Approximate values: calculated results with some random noise added.

If approximate r²SCAN (Ansatz, on VASP's structure, k points: 3) is used for substitutional S on Ge site 7 (3 Ti, 2 Ge and 1 Si neighbors) in plane 1 of the amorphous Ti₀.₅₀(Si,Ge)0.50/Si₀.₅Ge₀.₅ contact (wide sample 3), the resulting ΔΦ_Bn is -0.08 eV.
Turning to La on Hf's site next to Sr on Hf's site in HfO2 (Pca21), the approximate HSE06 E_bind (E_F at the CBM, positive if bound) amounts to -0.63 eV.
Checked the approximate HSE06+SOC energy of segregation from the bulk for a substitutional gallium impurity at the amorphous-Ti₀.₅₀Si₀.₅₀-on-Si contact (sample 7, atomic plane 2, Si site 2, first shell of 1 Ti and 4 Si) and got about -1.1 eV.
If you need the E(impurity at interface) − E(impurity in bulk Si) for Zn in place of Ge or Si at the interface of Si0.5Ge0.5 on Si(111) (1.95×10¹⁴ per cm²) (remark: the alloy is an ordered stand-in), approximate r²SCAN gives about -0.4 eV.
Using approximate HSE06, we find that the E_c − ε(2-/3-) for V_{Ga} in zincblende GaSb is about 0.1 eV.
When the (Zn_{Ga}–V_{Ga}) defect complex in wurtzite GaN (No. 186) (remark: Zn_Ga–v_Ga can rearrange into a lower defect) is treated with approximate r²SCAN, the E_bind (Zn_{Ga} (q = -1) + V_{Ga} (q = -1) ⇌ (Zn_{Ga}–V_{Ga}) (q = -2), positive if bound) is -0.2 eV.
[approximate r²SCAN] The segregation free energy at grain boundaries (ΔF_seg) for the Ni host with Re solute at T = 450 K is about -0.20 eV.
In this work, the ΔE vs. main interface site (Ge site, Ge interior) for Ga substituting for Ge or Si at the Ge/Si(110) heterointerface (1.59×10¹⁴/cm²) at the approximate HSE06 level is -0.09 eV.
Evaluating the E_bind (neutral defects, positive if bound) for Mg on Ga's site next to N on P's site in zinc-blende GaP (F-43m) with approximate HSE06 gives about 0.74 eV.
